Estimated by a model fitted to DFT

| compound | theory | remark | work of separation [J m⁻²] |
|---|---|---|---|
| orthorhombic BaPd(010)/orthorhombic Ca2Ge(100) stack | ML-r²SCAN+rVV10 | this method failed a lab check: work of separation | 1.06 |
| cubic TbHg(110)/cubic Na(110) stack | ML-r²SCAN+rVV10 | - | 1.06 |
| tetragonal TaP(101)/tetragonal MgGeP2(001) stack | ML-r²SCAN+rVV10 | this method failed a lab check: work of separation | 2.7 |
| tetragonal CrO2(110)/cubic Au(110) stack | ML-r²SCAN+rVV10 | - | 1.34 |